LaY2Ti (P4/mmm) by ML-r2SCAN => imaginary dielectric function ε_2 (interband only) at 5 eV 3.96
YAlNi6Pd4 (Pbcm) by ML-r2SCAN => imaginary dielectric function ε_2 (interband only) at 5 eV 6.17
ordered Hf0.4Zr0.6Ni2 (R3m) by ML-r2SCAN => imaginary dielectric function ε_2 (interband only) at 5 eV 8.7
Mg5Cu4Zr4 (I4/m) by ML-r2SCAN => imaginary dielectric function ε_2 (interband only) at 5 eV 6.47
BaTi2Co2 (I4/mmm) by ML-r2SCAN => imaginary dielectric function ε_2 (interband only) at 5 eV 6.04
VSn7 (P4/mmm) by ML-r2SCAN => imaginary dielectric function ε_2 (interband only) at 5 eV 4.64
CeZrSi (P4/nmm) by ML-r2SCAN => imaginary dielectric function ε_2 (interband only) at 5 eV 8.23
CaLaNi2P2 (Pm-3m) by ML-r2SCAN => imaginary dielectric function ε_2 (interband only) at 5 eV 7.26
Ag4GeOsRhAu (R3m) by ML-r2SCAN => imaginary dielectric function ε_2 (interband only) at 5 eV 6.27
Sc4Fe3Al (P4/mmm) by ML-r2SCAN => imaginary dielectric function ε_2 (interband only) at 5 eV 7.57
Sr3Ti6Zn6GaNi2 (R-3m) by ML-r2SCAN => imaginary dielectric function ε_2 (interband only) at 5 eV 5.72
NiPGe4 (P4/mcc) by ML-r2SCAN => imaginary dielectric function ε_2 (interband only) at 5 eV 9.9
YGa3 (Pm-3m) by ML-r2SCAN => imaginary dielectric function ε_2 (interband only) at 5 eV 7.26
Hf2Hg3N (P-3m1) by ML-r2SCAN => imaginary dielectric function ε_2 (interband only) at 5 eV 6.80
Tb2ReC2 (Pnma) by ML-r2SCAN => imaginary dielectric function ε_2 (interband only) at 5 eV 7.35
La2Pd4B (P2_1/m) by ML-r2SCAN => imaginary dielectric function ε_2 (interband only) at 5 eV 8.31
Th4Sc6As2Se6S (Fm-3m) by ML-r²SCAN+rVV10 => imaginary dielectric function ε_2 (interband only) at 5 eV 7.71
Na2Zr7Zn7In7HgPb8 (P-6m2) by ML-r2SCAN => imaginary dielectric function ε_2 (interband only) at 5 eV 7.83
Y3Cu2Ga9 (Immm) by ML-r2SCAN => imaginary dielectric function ε_2 (interband only) at 5 eV 7.98
Ga5HfAl4 (P4/mmm) by ML-r2SCAN => imaginary dielectric function ε_2 (interband only) at 5 eV 4.70
Sc4Ti3Al2Cr3In2Sn4 (Pmmm) by ML-r2SCAN => imaginary dielectric function ε_2 (interband only) at 5 eV 9.8
ordered ZnIn0.5Ga2.5 (Fd-3m) by ML-r2SCAN => imaginary dielectric function ε_2 (interband only) at 5 eV 1.35
Ba2GaGe (P21/m) by ML-r2SCAN => imaginary dielectric function ε_2 (interband only) at 5 eV 5.72
Ba2YHg2Sn4 (C2/m) by ML-r²SCAN+rVV10 => imaginary dielectric function ε_2 (interband only) at 5 eV 5.68